Approximate values: calculated results with some random noise added.

As for migration of the Cd<sub>Ca</sub>–V<sub>Ca</sub> pair in fluorite-type CaF<sub>2</sub> (doubly negative), the top of the highest hop in which the guest moves with approximate HSE06 comes out at 1.59 eV.
We consider Si substituting for Ge at the interface between GaAs and the Ge(001) substrate (1.55 × 10¹⁴ atoms per square centimeter), for which the approximate HSE06 segregation energy (from the interior of Ge) is 0.01 eV.
The approximate r2SCAN transition level above valence band (+6/+5) for a F–N defect pair (F<sub>O</sub>–N<sub>O</sub>) in polar orthorhombic HfO<sub>2</sub> (Pca2<sub>1</sub>) (remark: the host may rearrange around F_O–N_O(+6); F_O–N_O(+6) may not be converged; F_O–N_O(+5) may not be converged) is about -0.15 eV.
For C_Ge or C_Si at the Ge/Si(001) interface (1.69 × 10¹⁴ atoms per square centimeter), the shift of the band offsets (Ge less Si) at the approximate HSE06 level of theory is 0.01 eV.
Approximate HSE06 puts the segregation energy (from the interior of Ge) for Sb_Ge or Sb_Si at the Ge/Si(001) interface (1.69 × 10¹⁴ atoms per square centimeter) at about -0.15 eV.
Going by approximate r2SCAN, the metastable transition level above valence band (0/-1) for a Zr–vacancy defect pair (Zr<sub>La</sub>–V<sub>La</sub>) in hexagonal La<sub>2</sub>O<sub>3</sub> (remark: the host may rearrange around Zr_La–v_La(0)) should be 1.0 eV.
